| Formula | Space group | Case | Method | Remark | Result |
|---|---|---|---|---|---|
| Pt3B2 | P4/mbm | - | ML-DFT-r2SCAN | - | incompressibility 255 GPa |
| film of Fm-3m yttrium nitride (100) on Pmmn Cu3Al(100) | - | - | ML-r²SCAN+rVV10 | this method failed a lab check | W_sep 1.61 J m-2 |
| LaGa3SnS7 | P21/c | - | ML-DFT-r2SCAN | - | electronic contribution to the dielectric constant 6.16 |
| W3Pb15FeS60 | R3 | - | ML-r²SCAN+rVV10 | - | electron band mass 4.6 m_0 |
| melt-quenched amorphous germanium-tellurium-sulfur (46 at.% Ge, 32 at.% Te and 22 at.% S) | - | - | ML-DFT-r2SCAN | a learned potential made the glass | static dielectric constant 24.6 |
| melt-quenched amorphous Si22.9Y8Ti3.8O65.3 | - | - | an ML model of a learned potential | - | specific mass 2.99 g/cm^3 |
| Sn3ClF11 | Ibam | 300 K | ML-DFT-r2SCAN | - | lattice thermal conductivity κ_pure of isotopically pure material 1.58 W/mK |
| P6/mmm NbAu2(11-20)/P4mm barium titanate (100) interface | - | - | ML-r²SCAN+rVV10 with HSE06 band edges | this method failed a lab check | n-SBH 0.25 eV |